Estimated by a model fitted to DFT

Calculations on the Nb_{Al}-Y_{Al} associate in 2H-aluminum nitride with ML-HSE06 (remark: shallow levels aren't counted) yield a transition level above valence band (+2/+1) of 2.96 eV.